However they are worded, all statements below give machine-learned estimates of the named method's results, not calculations or measurements. Some random noise has been added.

Using ML-predicted DFT (r2SCAN), we find that the segregation energy (negative when the best interface site is more stable than a site inside the semiconductor) for a substitutional boron atom at an interface site in the Sc3RuC4/Si(110) stack (remark: an idealized interface) is about -0.42 eV.
Note that the ML-predicted hybrid DFT (HSE06) complex binding energy (positive if bound) for neutral pair from neutral constituents for Fe_{Si}–Ga_{Ge} in zinc-blende SiGe (F-43m, chemically ordered alloy) is 0.59 eV.
Based on ML-predicted hybrid DFT (HSE06), the binding energy E$_b$ (neutral defects, positive means attraction) for the Hf$_\text{i}$-O$_\text{i}$ associate in monoclinic HfZrO$_4$ (#7, ordered alloy phase) is estimated at about 5.1 eV.
We consider the N_i defect sitting between the V3Ge film and the Si(100) surface (remark: an idealized interface), for which the ML-predicted DFT (r2SCAN) minimum segregation energy (interface minus semiconductor interior, at the most favourable site) is -1.5 eV.
